Machine-learning estimates, not calculations

Q: What does ML-predicted r2SCAN give for vacancy-mediated F_Co (V_Co partner) in hcp Co?
A: The diffusion barrier is 0.81 eV.